Machine-learning estimates, not calculations

- Si2N2O (Cmc21), Ag on Si's site next to Ga on N's site: ML-DFT-HSE06 binding energy (positive if they attract) (Ag_Si(-2) + Ga_N(0) → Ag_Si–Ga_N(-2)) 2.3 eV
- monoclinic gallia, Si–K complex (Si_Ga–K_i): surrogate DFT-HSE06 binding energy (positive if they attract) (between neutral defects) -0.36 eV
- zincblende boron nitride, C–Lu complex (C_N–Lu_B): ML-estimated DFT-HSE06 binding energy (positive if they attract) (between neutral defects) 0.67 eV
- 4H-carborundum, antisite C on the Si sublattice adjacent to vanadium on the C site: ML-DFT-HSE06 binding energy (positive if they attract) (C_Si(0) + vanadium_C(+2) → C_Si–vanadium_C(+2)) 2.04 eV
- tetragonal strontium titanium oxide (#140), C–vacancy complex (C_Sr–V_O): ML-DFT-HSE06 binding energy (positive if they attract) (C_Sr(0) + v_O(+2) → C_Sr–v_O(+2)) 0.52 eV
- alpha-tin(II) oxide (#129), P–vacancy complex (P_O–V_O): ML-DFT-HSE06 binding energy (positive if they attract) (Fermi level at mid-gap) 0.79 eV
- α-Al2O3 (R-3c), C on Al's site next to P on Al's site: ML-estimated DFT-HSE06 binding energy (positive if they attract) (C_Al(+1) + P_Al(+2) → C_Al–P_Al(+3)) 0.6 eV
- 2H-aluminium nitride, Ca–N complex (Ca_Al–N_i): ML-predicted DFT-HSE06 binding energy (positive if they attract) (Ca_Al(-1) + N_i(-1) → Ca_Al–N_i(-2)) -0.19 eV
- 2H-MoS2 (P63/mmc), interstitial C next to interstitial H: surrogate DFT-HSE06 binding energy (positive if they attract) (C_i(0) + H_i(+1) → C_i–H_i(+1)) 2.05 eV
- InGaZnO4 (indium gallium zinc oxide) (#10), Zr–vacancy complex (Zr_In–V_O), ordered mixed crystal: ML-estimated DFT-HSE06 binding energy (positive if they attract) (Zr_In(+1) + v_O(+2) → Zr_In–v_O(+3)) -0.55 eV
- monoclinic hafnium dioxide (#14), Sc–Na complex (Sc_Hf–Na_i): surrogate DFT-HSE06 binding energy (positive if they attract) (Sc_Hf(-1) + Na_i(+1) → Sc_Hf–Na_i(0)) 0.53 eV
- CuAu-I ordered In0.5Ga0.5As, F–Y complex (F_As–Y_In), ordered mixed crystal: ML-estimated DFT-HSE06 binding energy (positive if they attract) (F_As(+2) + Y_In(0) → F_As–Y_In(+2)) 0.58 eV
- anatase (titanium(IV) oxide), F–Mn complex (F_O–Mn_i): ML-estimated DFT-HSE06 binding energy (positive if they attract) (between neutral defects) 0.02 eV
- diamond (carbon), K–O complex (K_i–O_i): ML-predicted DFT-HSE06 binding energy (positive if they attract) (K_i(+1) + O_i(-2) → K_i–O_i(-1)) 3.52 eV
- hafnon (hafnium(IV) silicate), Al–C complex (Al_Si–C_Hf): estimated DFT-HSE06 binding energy (positive if they attract) (Fermi level at the valence band's top) 0.95 eV
- diamond-cubic germanium (#227), Li–Sb complex (Li_Ge–Sb_Ge): ML-estimated DFT-HSE06 binding energy (positive if they attract) (Li_Ge(-1) + Sb_Ge(+1) → Li_Ge–Sb_Ge(0)) 0.85 eV